At the ML-r2SCAN+rVV10 level, Ag(001) on SiC(10−10) (4H structure) (remark: this method failed a lab check) shows a W_sep of 2.10 J/m^2.
At the ML-r2SCAN+rVV10 level, amorphous iron-niobium-tellurium-selenium (19 at.% Fe, 16 at.% Nb, 44 at.% Te and 21 at.% Se) (remark: a learned potential made the glass) shows an elastic modulus of 29.2 GPa.
At the ML-r2SCAN level, tetragonal Ti₂BiSr₂O₇ (space group I4/mmm) shows a shear modulus of elasticity of 68 GPa.
According to ML-r2SCAN, rhombohedral CrMgO₂(011̄2) (space group R3̄m) has a valence band maximum below the vacuum level of 3.09 eV.
At the ML-r2SCAN+U level, MgCoTe2O8 (space group P1) shows an effective mass of holes of 12.0 mₑ.
At the ML-r2SCAN+rVV10 level, tetragonal RbCs₃P₄H₈ (space group I4̄m2) shows an electron effective mass of 0.53 mₑ.
According to ML-r2SCAN, the a-SiO₂/a-HfO₂ interface with Cs–La oxide interlayer (cation ratio 50:50, total cation dose 3.6×10¹⁴ cm⁻²) (remark: a learned potential made the glass; this method failed a lab check; the HfO2 is largely crystalline) has a ΔV_T of -1.346 V.
According to ML-r2SCAN with HSE06's shift, a-Si₃₀.₁Ba₇.₁Zn₄.₆O₃₀.₈N₂₇.₄ (remark: a learned potential made the glass; this method failed a lab check) has a predicted E_g (Tauc) of 4.50 eV.
At the ML model of a dielectric-dependent hybrid + spin-orbit coupling level, La0.5Y0.5Al0.5Ga0.5O3/NaTa0.5Sb0.5O3 on BiInO3(001) (remark: this method failed a lab check) shows a valence band offset of La₀.₅Y₀.₅Al₀.₅Ga₀.₅O₃ with respect to NaTa₀.₅Sb₀.₅O₃ of 0.22 eV.
At the ML-RPBE level, cubic Ga₃S(111) (space group Pm3̄m) shows a RPBE adsorption energy of O of 0.04 eV.
According to ML-r2SCAN, tetragonal Mg₄YS₅ (space group I4/mmm) has a predicted energy band gap of 0.00 eV.
According to ML-HSE06 + spin-orbit coupling, the interface of InAs₁₋ₓPₓ (x = 0.5625) with GaSb, coherently strained to (001)-oriented GaAs (remark: this method failed a lab check) has a valence band offset of InAs₀.₄₃₇₅P₀.₅₆₂₅ with respect to GaSb of -1.08 eV.